## Nb4AuIn3 (P4/mmm)
ML-r2SCAN meta-GGA results
estimated E_gap: 0.0 eV

## Mg14CrCoO16 (P4/mmm)
ML-r²SCAN+U results
estimated E_gap: 0.2 eV

## interface between crystalline IrMg and Al2O3
ML-r2SCAN meta-GGA results
remark: a learned potential made the glass; this method failed a lab check
metal gate effective work function: 4.1 eV

## C18H48Ge5 (R3)
ML-r²SCAN, averaged at 300 K, over all directions results
direction-averaged hole mass: 18 m₀